ML estimates (not simulated directly)

| Formula | Symmetry | Functional | Result |
|---|---|---|---|
| Be2Ni3 | P4/mmm | ML-r2SCAN | plasma frequency 5.27 eV |
| Rh4Co5Mn | C2/m | ML-r2SCAN | plasma frequency 4.81 eV |
| MoRuCd | Imma | ML-r2SCAN | plasma frequency 4.72 eV |
| Pt4Pd4La3 | Immm | ML-r2SCAN | plasma frequency 2.92 eV |
| Hf2Ti3Ge3 | P63/mcm | ML-r2SCAN | plasma frequency 2.47 eV |
| LaIrIn2Te | P-6 | ML-r2SCAN+rVV10 | plasma frequency 2.43 eV |
| Ta4SiIn3 | P4/mmm | ML-r2SCAN | plasma frequency 4.18 eV |
| MnAg3S4 | P-43m | ML-r2SCAN+rVV10 | plasma frequency 1.54 eV |
| LaAu2Ga2 | I4/mmm | ML-r2SCAN | plasma frequency 5.53 eV |
| AlRu2Zr3 | P42/mmc | ML-r2SCAN | plasma frequency 3.24 eV |
| Rh2AgGa2 | P4/mbm | ML-r2SCAN | plasma energy in r2SCAN 4.64 eV |
| ZrHfSc14 | Amm2 | ML-r2SCAN | plasma frequency 1.83 eV |
| Mn2MgCa | Fm-3m | ML-r2SCAN | plasma frequency 3.62 eV |
| SbIrAs4 | P2/m | ML-r2SCAN+rVV10 | plasma frequency 1.89 eV |
| BiY3Se2 | P-3m1 | ML-r2SCAN+rVV10 | plasma frequency 3.70 eV |
| Mn3Ir3OAs2 | Cmmm | ML-r2SCAN | plasma frequency 2.58 eV |
| Y8In2Ga | C2/m | ML-r2SCAN | plasma frequency 1.73 eV |
| RhNi6V | P4/mmm | ML-r2SCAN | plasma frequency 3.61 eV |
| Ti9VTa2 | P4/mmm | ML-r2SCAN | plasma frequency 2.99 eV |
| CoYZn3 | P21/m | ML-r2SCAN | plasma frequency 2.65 eV |
| Rh3La5Se2 | R-3m | ML-r2SCAN | plasma frequency 2.58 eV |
| La6CoCu2 | P21/c | ML-r2SCAN | plasma frequency 1.89 eV |
| Ca7Ta2Mn7Si15Ir5 | P4/mmm | ML-r2SCAN | plasma frequency 1.95 eV |
| Hg8In3Ba3 | Immm | ML-r2SCAN | plasma frequency 3.39 eV |